ML-r2SCAN with HSE06 band edges predicts that N on O's site in Bi2SiO5 (Cmc21) (remark: further charges may be stable) has a (0/−) defect level above the top of the valence band of 1.44 eV.
ML-r2SCAN with HSE06 band edges predicts that a magnesium-on-aluminum substitution in Ca3AlN3 (calcium aluminum nitride) (P2_1/c) (remark: further charges may be stable) has a (0/−) defect level above the top of the valence band of 0.69 eV.
ML-DD-RSH-CAM gives a praseodymium antisite on the hafnium site in PrBiHf2O7 (praseodymium bismuth hafnium oxide) (Ima2) (remark: further charges may be stable; 4f levels left out) a (0/−) defect level above the top of the valence band of 1.24 eV.
ML-r2SCAN+rVV10 with HSE06 band edges predicts that an antimony-on-germanium substitution in Ge2O5 (C2/m) (remark: further charges may be stable) has a (0/−) defect level above the top of the valence band of 3.10 eV.
ML-hybrid DFT (HSE06) gives a nitrogen-on-sulfur substitution in copper niobium sulfide (P-43m) (remark: further charges may be stable) a (0/−) defect level above the top of the valence band of 0.80 eV.
ML-r2SCAN with HSE06 band edges predicts that a silver vacancy defect in argyrodite-type Ag7TaS6 (Pc) (remark: further charges may be stable) has a (0/−) defect level above the top of the valence band of 0.05 eV.
ML-DD-RSH-CAM gives Mg on Ga's site in Cu2Ga2Te3S (C2) (remark: further charges may be stable) a (0/−) defect level above the top of the valence band of 0.03 eV.
ML-hybrid DFT (HSE06) gives As on Si's site in BeZnSi2P4 (I-4) (remark: further charges may be stable) a (0/−) defect level above the top of the valence band of 2.01 eV.